Surrogate-model predictions for materials that may not exist (not first-principles results).

At the ML-r2SCAN+rVV10 level, amorphous Si-Mg-Ti-O (cation ratio Si:Mg:Ti = 45:34:21) (remark: a learned potential made the glass) shows a formation energy of -3.0 eV/atom. According to ML-r2SCAN+rVV10, amorphous cobalt-nitrogen-hydrogen (77 at.% Co, 6 at.% N and 17 at.% H, ρ = 2.388 g/cm³) (remark: a learned potential made the glass) has a formation energy of 0.3 eV/atom. At the ML-r2SCAN+rVV10 level, amorphous Hf-Ge-La-O (cation ratio Hf:Ge:La = 51:28:21) (remark: a learned potential made the glass) shows a formation energy of -3.2 eV/atom. At the ML-r2SCAN level, nickel-tantalum-silicon glass (57 at.% Ni, 34 at.% Ta and 9 at.% Si) (remark: a learned potential made the glass) shows a formation energy of -0.2 eV/atom.